However they are worded, all statements below give machine-learned estimates of the named method's results, not calculations or measurements. Some random noise has been added.

ML-r2SCAN bulk-to-interface segregation energy for substitutional Sb at the interface of NiSi2 on Ge(111) (remark: an idealized interface): -0.7 eV.
We consider the Zn interstitial in the first coordination shell of substitutional Fe in Ge, for which the ML-HSE06 pair binding energy (energy of the isolated neutral defects minus that of the neutral pair) is 2.2 eV.
The ML-HSE06 functional places the pair stabilization energy (energy saved by combining two neutral defects into a neutral complex) for a defect pair in monolayer MoS2 with C at a site normally held by Mo next to one Pt atom in place of a host Mo atom at about 1.5 eV.
When a vacant site bordered by one As and three In in substitutional positions in Ge (Fd-3m) (remark: all defects neutral) is treated with ML-HSE06, the total binding energy is 4.46 eV.
